Output of a DFT surrogate for known or invented materials:

formula & space group & system & functional & remark & result \\
\hline
Sr9Y2Bi6MoO25 & R-3c & (11-23) surface, from the bulk band edges & ML-HSE & - & ionization energy 4.48 eV \\
lead ytterbium tin sulfide (Pb$_{3}$YbSn$_{2}$S$_{8}$) & P1, #1 & - & ML-r2SCAN+rVV10 & - & κ$_{L}$ (avg., isotopically pure, 300 K, r2SCAN-BTE) 0.65 W/m·K \\
non-crystalline Co$_{62}$P$_{31}$Hf$_{7}$ & - & - & ML-r²SCAN & a learned potential made the glass; the modulus is about 15% above a fully relaxed glass's & Young's modulus 177 GPa \\
MnS$_{4}$SnTe & Cmc2$_{1}$, #36 & (130)-oriented surface & ML-r2SCAN+rVV10 & - & γ$_{surf}$ 0.35 J/m^2 \\
hafnium titanium platinum oxide (Hf$_{2}$TiPtO$_{8}$) & I$\bar{4}$2m, #121 & at 300 K & ML-r²SCAN & - & phonon thermal conductivity of the isotopically pure crystal 5.9 W/m·K \\
hexagonal BN (0001) deposited on ScPdSb (100) & - & - & ML-r2SCAN+rVV10 & this method failed a lab check & separation work 0.38 J/m^2 \\
β-(Al$_{x}$Ga$_{1-x}$)$_{2}$O$_{3}$ (x = 0.75)/β-(Al$_{x}$Ga$_{1-x}$)$_{2}$O$_{3}$ (x = 0.375), coherently strained to (001)-oriented β-Al$_{1.25}$In$_{0.5}$Ga$_{0.25}$O$_{3}$ & - & - & an ML model of a dielectric-dependent hybrid+SOC & this method failed a lab check & valence band offset of the first layer with respect to the second layer -0.23 eV \\
calcium cadmium selenide (CaCdSe$_{2}$) & P3m1, #156 & - & ML-r2SCAN+rVV10 & - & shear modulus of elasticity 10.3 GPa \\
Tb-Co-Sn compound Tb$_{2}$Co$_{2}$Sn & Cmmm, #65 & (061)-oriented surface & ML-r²SCAN & - & work function Φ 3.66 eV \\
1L GaS contacted by Cu (111) & - & - & ML-r2SCAN+rVV10 & - & energy per unit area to separate the interface into unrelaxed slabs 0.61 J/m^2 \\
Se$_{48}$S$_{52}$ glass & - & - & ML-HSE & a learned potential made the glass & estimated band gap excluding tail states 2.69 eV \\
non-crystalline Zr$_{48}$Ta$_{25}$Y$_{10}$Si$_{17}$ & - & - & ML-r²SCAN & a learned potential made the glass & density ρ 8.05 g/cm^3 \\